Approximate values from a learned model for real and hypothetical materials (not simulated directly):

Calculations on tetragonal Ca2In2Ir (No. 127) with ML-r²SCAN yield a unscreened plasma energy of free electrons of 3.78 eV.
Calculations on orthorhombic Al2Au4Sr (No. 71) with ML-r²SCAN yield a unscreened plasma energy of free electrons of 5.31 eV.
Calculations on orthorhombic Hf2Ru (No. 31) with ML-r²SCAN yield a unscreened plasma energy of free electrons of 2.90 eV.
With ML-r²SCAN, we obtain for monoclinic GaLiZn4 (No. 11) a unscreened plasma energy of free electrons of 6.70 eV.
With ML-r²SCAN, we obtain for rhombohedral Ca3IrZn8 (No. 160) a unscreened plasma energy of free electrons of 3.21 eV.
Calculations on rock-salt CW with ML-r2SCAN+rVV10 yield a unscreened plasma energy of free electrons of 9.43 eV.
Calculations on tetragonal AlPd11Si2Te (No. 139) with ML-r²SCAN yield a unscreened plasma energy of free electrons of 3.53 eV.
With ML-r²SCAN, we obtain for orthorhombic B10InLa4Rh (No. 55) a unscreened plasma energy of free electrons of 2.07 eV.
With ML-r2SCAN+rVV10, we obtain for trigonal Ag2HgRb3Se9 (No. 164) a unscreened plasma energy of free electrons of 2.07 eV.
With ML-r²SCAN, we obtain for orthorhombic Co4NiScZn5 (No. 51) a unscreened plasma energy of free electrons of 3.45 eV.
With ML-r²SCAN, we obtain for tetragonal CoMgRu (No. 136) a unscreened plasma energy of free electrons of 3.80 eV.
With ML-r²SCAN, we obtain for trigonal C7Ga4S4Sc16Se (No. 156) a unscreened plasma energy of free electrons of 2.74 eV.
Calculations on Hf12Sn3Bi (Pmmm) with ML-r²SCAN yield a unscreened plasma energy of free electrons of 3.43 eV.
With ML-r²SCAN, we obtain for Au5GeSb4 (I4/mmm) a unscreened plasma energy of free electrons of 8.70 eV.
Calculations on hexagonal NSc5Sn3 (No. 193) with ML-r²SCAN yield a unscreened plasma energy of free electrons of 1.57 eV.
With ML-r²SCAN, we obtain for tetragonal HfNTiZn (No. 123) a unscreened plasma energy of free electrons of 3.96 eV.
Calculations on hexagonal Co7Ge6Tc4WZr4 (No. 189) with ML-r²SCAN yield a unscreened plasma energy of free electrons of 1.68 eV.
Calculations on cubic B7TaTmY7 (No. 224) with ML-r²SCAN yield a unscreened plasma energy of free electrons of 2.19 eV.
With ML-r²SCAN, we obtain for rhombohedral AgAl4SSc2 (No. 166) a unscreened plasma energy of free electrons of 3.67 eV.
Calculations on rhombohedral FeGa2Zn2 (No. 166) with ML-r²SCAN yield a unscreened plasma energy of free electrons of 4.62 eV.
Calculations on hexagonal B6Ta2Ti (No. 191) with ML-r²SCAN yield a unscreened plasma energy of free electrons of 7.54 eV.
With ML-r²SCAN, we obtain for hexagonal Pd4S7SbSr2 (No. 187) a unscreened plasma energy of free electrons of 1.84 eV.
With ML-r²SCAN, we obtain for tetragonal Ge12Ni3Sb (No. 123) a unscreened plasma energy of free electrons of 3.81 eV.
With ML-r²SCAN, we obtain for tetragonal Au2SeTi (No. 123) a unscreened plasma energy of free electrons of 3.95 eV.